Learned estimates of DFT results for possibly hypothetical materials.

compound & symmetry & case & functional & surface energy γ [J m-2] \\
\hline
TiSb(PO4)3 & R-3 & (10-10)-oriented surface & ML-r2SCAN & 1.06 \\
TiNbCN & P4/mmm & (101)-oriented surface & ML-r2SCAN & 2.12 \\
Ca3SrTi8F40 (calcium strontium titanium fluoride) & Cm & (010)-oriented surface & ML-r2SCAN & 0.26 \\
CsAsS6 & Pmn21 & (010)-oriented surface & ML-r²SCAN+rVV10 & 0.18 \\